# Properties predicted by machine learning for possibly hypothetical materials

HfC on AlGaN2(10-10) was studied in ML-r²SCAN with HSE06 band edges (remark: this method failed a lab check), where its Schottky barrier height for electrons equals 1.62 eV.
O6SnSr4 (space group R-3c, #167) was studied in ML-r2SCAN, where its optical permittivity ε_opt equals 3.64.
A (100) slab of AuCu4Sc3 (space group P4/mmm, #123) was studied in ML-BEEF-vdW, on RPBE's structures, where its adsorption energy ΔE_S calculated with the BEEF-vdW functional equals -3.33 eV.
The (11-22) surface of TiO2 (space group P3121) was studied in an ML model of the study of adsorption in HSE06 (starting from r²SCAN's structures), where its energy of adsorption of CO from the Heyd–Scuseria–Ernzerhof (HSE06) functional equals -0.72 eV.
Au2Cs2GeS4 (space group I-4, #82) was studied in ML-r²SCAN and r²SCAN+rVV10, where its optical permittivity ε_opt equals 4.56.
Within ML-r²SCAN+rVV10 with HSE06 band edges, Pm-3m CuAu3(111) on P-3m1 MgCl2(0001) (remark: this method failed a lab check) is found to have a Schottky barrier height for electrons of 2.74 eV.
platinum monobismuthide in contact with β-Ga2O3(010) was studied in ML-r2SCAN, where its interface energy per unit area equals 1.54 J m-2.
Within ML-r²SCAN with HSE06 band edges, a lithium-on-cadmium antisite defect (Li_Cd) in wurtz-stannite CdGeLi2S4 (in the growth that favours it most) (remark: further charges may be stable) is found to have a defect formation energy E^f for a mid-gap Fermi level of 0.15 eV.
Within ML-r²SCAN, quasi-harmonic to first order, Ag3Sc4W8 (space group I4/mmm, #139) is found to have a r²SCAN orientation-averaged coefficient of linear thermal expansion at room temperature of 7.6 ppm/K.
CaMgS2 (space group Pmma) was studied in ML-r²SCAN+rVV10, where its direction-averaged phonon thermal conductivity of the isotopically pure crystal at room temperature from the Boltzmann transport equation with r2SCAN equals 6.4 W/(m K).
A (100) slab of Ge3In2Sb2 (space group Pmn21, #31) was studied in ML-r²SCAN+rVV10, where its E_vac − EF equals 4.48 eV.
Within ML-r²SCAN+U, SBa(PO4)2F2 (space group P-1) (remark: without LO-TO splitting) is found to have a highest-frequency Γ mode without LO–TO splitting of 1377 1/cm.
Within ML-r²SCAN with HSE06 band edges, YS on InAlAs2(001) (remark: this method failed a lab check) is found to have a Schottky barrier height for electrons of 0.66 eV.
Within ML-r²SCAN+U, a (22-1) slab of GeMnN3 (space group C2/c, #15) (from the bulk band edges) is found to have an IP of 5.67 eV.
non-crystalline La28Al5.4Zr5.4O61.1 was studied in ML-r²SCAN+rVV10 (remark: a learned potential made the glass), where its volumetric mass density equals 5.84 g/cm³.
Te_i diffusion in zinc telluride (path: the easiest) was studied in ML-r²SCAN+rVV10 on a learned potential's paths, where its Em equals 0.07 eV.
Within ML-r²SCAN+rVV10, Rb2KBiBr6 (space group P21/c) is found to have an enthalpy of formation of -1.55 eV per atom.
Within ML-r2SCAN, N6Ti3W (space group Ia-3, #206) (remark: without LO-TO splitting) is found to have a highest-frequency Γ mode without LO–TO splitting of 779 1/cm.
Within ML-r2SCAN, a neutral carbon vacancy (V_C) in Al2CNb4 (space group Fd-3m, #227) (C-rich) is found to have an E_f of 2.32 eV.
a Ga0.125In0.875As/In0.4375Al0.5Ga0.0625As heterostructure, coherently strained to (001)-oriented InP was studied in ML-HSE06 + SOC (remark: this method failed a lab check), where its barrier height for holes going from the first layer to the second layer equals 0.36 eV.
Within ML-r2SCAN, AsCu4RhS4Se2 (space group Pmmm, #47) is found to have an enthalpy of formation of -0.26 eV per atom.
A (1-10) slab of LiSe3TlZr (space group P-1, #2) was studied in ML-r²SCAN+rVV10, where its surface energy per unit area equals 0.37 J m-2.
Within ML-r²SCAN and r²SCAN+rVV10, Ba4Cu2Li2S13SnU2 (space group Cmc21, #36) is found to have an optical permittivity ε_opt of 6.46.
Mg3Sc2GeS4 (space group Amm2) was studied in ML-HSE06, where its predicted band gap Eg equals 0.21 eV.